# Properties predicted by machine learning for materials that may not exist (not first-principles results)

We ran ML-r2SCAN with HSE06 band edges on Ga at an interstitial site in boron orthophosphate (BPO$_4$) [#82] (defect formation energy minimized over growth conditions) (remark: further charges may be stable) and found that its defect formation energy with E$_F$ halfway between the VBM and CBM is 4.93 eV.
We ran an ML model of the study of a defect (r2SCAN+rVV10, against HSE06's band edges) on interstitial As in AgZnGaTe3 [Cm] (remark: further charges may be stable) and found that its E$_{form}$ (mid-gap Fermi level, growth conditions favoring the defect) is 2.15 eV.
We ran an ML model of the study of a defect (r2SCAN, against HSE06's band edges, with one trapped carrier's self-interaction removed) on substitutional Al on the In site in InGa$_3$O$_6$ [#2] (remark: further charges may be stable) and found that its E$_{form}$ (mid-gap Fermi level, growth conditions favoring the defect) is 0.13 eV.
When substitutional Mg on the Cu site in Cu$_6$NbVSe$_8$ [#160] (defect formation energy minimized over growth conditions) is calculated with ML-r2SCAN with HSE06 band edges (remark: further charges may be stable), the defect formation energy with E$_F$ halfway between the VBM and CBM is 1.41 eV.
When substitutional Pd on the In site in indium monoarsenide (InAs) [#216] is calculated with an ML model of the study of a defect (r2SCAN+rVV10, against HSE06's band edges) (remark: further charges may be stable), the E$_{form}$ (mid-gap Fermi level, growth conditions favoring the defect) is 2.15 eV.
We ran ML-r2SCAN+rVV10 with HSE06 band edges on H at an interstitial site in β-zirconium nitride bromide (defect formation energy minimized over growth conditions) (remark: further charges may be stable) and found that its defect formation energy with E$_F$ halfway between the VBM and CBM is 0.84 eV.
When substitutional F on the O site in BaCe$_2$O$_2$N$_2$ [#60] (defect formation energy minimized over growth conditions) is calculated with ML-r2SCAN with HSE06 band edges (remark: further charges may be stable), the defect formation energy with E$_F$ halfway between the VBM and CBM is -0.40 eV.
When Ge vacancy in Sr2GeSe4 [Pnma] (in the growth that favours it most) is calculated with ML-r2SCAN+rVV10 with HSE06 band edges (remark: further charges may be stable), the defect formation energy with E$_F$ halfway between the VBM and CBM is 2.38 eV.
We ran ML-r2SCAN with HSE06 band edges on substitutional Se on the As site in Cs$_2$LiAlAs$_2$ [#1] (defect formation energy minimized over growth conditions) (remark: further charges may be stable) and found that its defect formation energy with E$_F$ halfway between the VBM and CBM is 0.56 eV.
When Bi on Te's site in Bi2Te3 [C2/m] (in the growth that favours it most) is calculated with ML-r2SCAN+rVV10 with HSE06 band edges (remark: further charges may be stable), the defect formation energy with E$_F$ halfway between the VBM and CBM is 0.56 eV.
We ran ML-r2SCAN+rVV10 with HSE06 band edges on substitutional Mg on the In site in InAsS$_4$ [#112] (defect formation energy minimized over growth conditions) (remark: further charges may be stable) and found that its defect formation energy with E$_F$ halfway between the VBM and CBM is 0.58 eV.
We ran ML-r2SCAN with HSE06 band edges on substitutional Sb on the Sn site in SnTe$_3$O$_8$ [#206] (defect formation energy minimized over growth conditions) (remark: further charges may be stable) and found that its defect formation energy with E$_F$ halfway between the VBM and CBM is -0.53 eV.
We ran ML-r2SCAN with HSE06 band edges on substitutional I on the Te site in TeS$_4$O$_{14}$ [#14] (defect formation energy minimized over growth conditions) (remark: further charges may be stable) and found that its defect formation energy with E$_F$ halfway between the VBM and CBM is 0.46 eV.
We ran an ML model of the study of a defect (r2SCAN, against HSE06's band edges) on B at an interstitial site in wurtz-stannite Ag$_2$CdSiS$_4$ (remark: further charges may be stable) and found that its E$_{form}$ (mid-gap Fermi level, growth conditions favoring the defect) is 3.06 eV.
We ran ML-r2SCAN with HSE06 band edges on a Ca-site vacancy in Na$_4$Ca$_2$MgSi$_2$N$_6$ [#12] (defect formation energy minimized over growth conditions) (remark: further charges may be stable) and found that its defect formation energy with E$_F$ halfway between the VBM and CBM is 2.51 eV.
We ran ML-r2SCAN with HSE06 band edges on substitutional Ta on the U site in K$_2$UW$_2$O$_{10}$ [#62] (defect formation energy minimized over growth conditions) (remark: further charges may be stable) and found that its defect formation energy with E$_F$ halfway between the VBM and CBM is 1.50 eV.
We ran ML-r2SCAN with HSE06 band edges on substitutional F on the O site in TiGe$_2$O$_6$ [#15] (defect formation energy minimized over growth conditions) (remark: further charges may be stable) and found that its defect formation energy with E$_F$ halfway between the VBM and CBM is -0.42 eV.
We ran ML-r2SCAN+rVV10 with HSE06 band edges on substitutional F on the Se site in Rb$_4$Sc$_3$Sb$_3$Se$_8$ [#164] (defect formation energy minimized over growth conditions) (remark: further charges may be stable) and found that its defect formation energy with E$_F$ halfway between the VBM and CBM is 1.18 eV.
When a Zn-site vacancy in Ca$_7$Zn$_2$TeSe$_5$S$_3$ [#14] (defect formation energy minimized over growth conditions) is calculated with ML-r2SCAN+rVV10 with HSE06 band edges (remark: further charges may be stable), the defect formation energy with E$_F$ halfway between the VBM and CBM is 0.41 eV.
We ran an ML model of the study of a defect (r2SCAN, against HSE06's band edges) on interstitial In in B4C [Cm] (remark: further charges may be stable) and found that its E$_{form}$ (mid-gap Fermi level, growth conditions favoring the defect) is 8.29 eV.
We ran ML-r2SCAN with HSE06 band edges on substitutional Sc on the B site in lanthanum orthoborate (LaBO$_3$) [#11] (defect formation energy minimized over growth conditions) (remark: further charges may be stable) and found that its defect formation energy with E$_F$ halfway between the VBM and CBM is 1.35 eV.
We ran ML-r2SCAN with HSE06 band edges on the tin self-interstitial (Sn_i) in SnBaF6 [R-3] (at the allowed chemical potentials that minimize its formation energy) (remark: further charges may be stable) and found that its defect formation energy with E$_F$ halfway between the VBM and CBM is 0.84 eV.
We ran ML-r2SCAN with HSE06 band edges on antisite Te on the Mo sublattice in Ba$_4$Mo$_2$TeO$_{12}$ [#160] (defect formation energy minimized over growth conditions) (remark: further charges may be stable) and found that its defect formation energy with E$_F$ halfway between the VBM and CBM is 0.61 eV.
We ran ML-r2SCAN+rVV10 with HSE06 band edges on substitutional Al on the Ge site in Cu$_2$ZnGeTe$_3$S [#8] (defect formation energy minimized over growth conditions) (remark: further charges may be stable) and found that its defect formation energy with E$_F$ halfway between the VBM and CBM is 0.50 eV.